Task: estimate the ML-DFT-r2SCAN result for Ra4Ba2Hf5TiO18 in No. 164.
Answer: ε_inf 4.67